# Values estimated by a neural network for real and hypothetical materials (not calculations)

| crystal | space group | system | method | remark | result |
|---|---|---|---|---|---|
| interface of CdTe with CdS0.1875Se0.0625Te0.75, strained to CdTe (001) | - | - | ML-HSE06 + spin-orbit coupling | this method failed a lab check | conduction band offset ΔE_c (positive if lower in the first layer) -0.3 eV |
| AuGeP | I-4, no. 82 | - | ML-r2SCAN+rVV10 | - | estimated bandgap 0.4 eV |
| K4La3ScS8 | R-3m | - | ML-r2SCAN+rVV10 | - | estimated bandgap 2.6 eV |
| Hg solute in Al at 750 K | - | - | ML-r2SCAN | - | GB segregation free energy -0.4 eV |
| BiLa2Se | R-3m, no. 166 | Se_Bi–Bi_Se double antisite, charge: 0 | ML-r2SCAN | - | antisite pair formation energy (nearby sites) 0.5 eV |
| NbNa2FrS4 | I-42m, no. 121 | - | ML-HSE06 | - | electronic dielectric constant 3.7 |
| interface between Sb(0001) and orthorhombic perovskite-structured NaTaO3(120) | - | - | ML-r2SCAN+rVV10 with HSE06 band edges | - | n-SBH 0.4 eV |
| interface of Zn0.5Mg0.5Se0.5Te0.5 with CdSe0.375S0.625, strained to InP (110) | - | - | ML-HSE06 + spin-orbit coupling | this method failed a lab check | conduction band offset ΔE_c (positive if lower in the first layer) -1.2 eV |
| Al2CuO4 (110) | Imma, no. 74 | - | ML-r2SCAN+U | - | valence band maximum below the vacuum level 6.0 eV |
| Mo16Ni43CoGa3Ti (210) | Pm, no. 6 | - | ML-r2SCAN | - | vacuum work function 4.8 eV |
| interface of LaAlO3 with KSb0.5Ta0.5O3, strained to SrTiO3 (001) | - | - | an ML model of a dielectric-dependent hybrid + spin-orbit coupling | this method failed a lab check | valence band offset ΔE_v (positive if lower in the second layer) 0.5 eV |
| In3Pt12Sb | P3m1, no. 156 | - | ML-r2SCAN | - | incompressibility 211 GPa |
| Sc6Ni9Sn3Pt4 | P-4m2 | - | ML-r2SCAN | - | modulus of elasticity in shear 47 GPa |
| Ag(111)–single-layer ZrNCl interface | - | - | ML-r2SCAN+rVV10 | - | unrelaxed work of separation W_sep 0.4 J/m² |
| Mo3Si on Cd2SeTe(110) | - | - | ML-r2SCAN | - | γ_int 1.7 J/m² |
| interface of Ge with Mg0.8125Zn0.1875S, strained to Ge (001) | - | - | ML-HSE06 + spin-orbit coupling | this method failed a lab check | valence band offset ΔE_v (positive if lower in the second layer) 2.5 eV |